These calculated values have been blurred a little, so none is exact

According to approximate HSE06, one Si atom in place of a host Hf atom directly beside Al substituting for Zr in Hf0.5Zr0.5O2 in hafnia's polar orthorhombic form, with Hf and Zr in alternate (001) planes (remark: some electrons of Al_Zr–Si_Hf(-2) may be the host's own; some electrons of Al_Zr–Si_Hf(-3) may be the host's own) has an energy of the -2/-3 transition above the valence band top of 5.01 eV.